Task: estimate the ML-r2SCAN+U result for MgMnO$_{2}$ (#166).
Answer: magnetisation μ$_{0M}$ 0.001 T

Q: What does ML-r²SCAN give for Y4RhSe3 (Pm)?
A: The imaginary dielectric function ε$_{2}$ (interband only) at 1.25 eV is 9.1.